compound & space group & functional & reciprocal dispersive power \\
\hline
BaCuSb2O7 & P2_1/c, No. 14 & ML-r2SCAN shifted to the HSE06 gap & 28.1 \\
BiScSe3O12 & C2/c & ML-r2SCAN shifted to the HSE06 gap & 35.2 \\
CaRh2F8 & C2/m, No. 12 & ML-r2SCAN shifted to the HSE06 gap & 15.1 \\
C3H10Cl5Hg2N & P-1 & ML-r2SCAN+rVV10 shifted to the HSE06 gap & 29.6 \\